Surrogate-model predictions

Calculations on KPrS2(10-14) on a RbTbS2(10-14) substrate with ML-r2SCAN+rVV10 yield an interfacial work of separation of 1.02 J m-2.